AgVO$_{4}$ [C2/c, no. 15] by ML-r2SCAN => electronic permittivity by r2SCAN 6.27